Output of a DFT surrogate (not calculations)

tantalum aluminum oxynitride glass (Ta0.52Al0.48O1.545N0.316) / ML-HSE06 (remark: a learned potential made the glass) / estimated gap with tail states: 3.83 eV
RbCuAl2Te4 (rubidium copper aluminum telluride) (space group C2/c, No. 15) / ML-r2SCAN / mean linear thermal expansion at 300 K: 18.5 ppm/K
LuHf3Mg8TaCo3 (space group Amm2) / ML-r2SCAN / bulk modulus: 69 GPa
scheelite-type CaSeO4, N substituting for O (NO) / ML-HSE06 (remark: further charges may be stable) / transition level above valence band (0/-1): 2.96 eV
rutile-type IrO2(101) on a hexagonal BaNiO3(10-10) substrate / ML-r2SCAN+rVV10 with HSE06 band edges (remark: this method failed a lab check) / electron barrier: 0.68 eV
Sn-ended CaSnO3(010) (orthorhombic perovskite type)/K(110) interface / ML-r2SCAN+rVV10 with HSE06 band edges / electron barrier: 0.30 eV
HfMoSi (hafnium molybdenum silicide) (space group Pnma, No. 62) / ML-r2SCAN+rVV10 / estimated band gap: 0.00 eV
PtIr2Mn2ScY2 (space group I4/m, No. 87) / ML-r2SCAN / plasma frequency: 2.51 eV
amorphous Si49La20Ga19Ti12 oxide / ML-r2SCAN (remark: a learned potential made the glass) / static dielectric constant: 10.3
SnTeS (space group P2_1/c, No. 14) / ML-r2SCAN+rVV10 / hole mass: 0.98 m_e
KBr(001) (rock salt type)/Pt3Sn(111) interface / ML-r2SCAN+rVV10 with HSE06 band edges / electron barrier: 3.01 eV
RbNaN2H4 (space group P-1, No. 2) / ML-r2SCAN+rVV10 / estimated band gap: 2.27 eV
RuAg2TaMg2O4F6 (space group I4/mmm, No. 139) / ML-r2SCAN / formation energy: -2.51 eV per atom
orthorhombic BaZrO3(100) with a tetragonal HgCdTe2(100) [zincblende (110)] overlayer / ML-r2SCAN+rVV10 with HSE06 band edges / valence offset (film less substrate): 2.42 eV
Sm2BeO4 (samarium beryllium oxide) (space group Pna2_1, No. 33), temperature: 300 / ML-r2SCAN / mean lattice thermal conductivity with one isotope of each element at 300 K by the Boltzmann equation in r2SCAN: 1.78 W/(m K)
La0.49Si0.43Al0.08O1.71 glass / ML-r2SCAN+rVV10 (remark: a learned potential made the glass) / Young's modulus: 79 GPa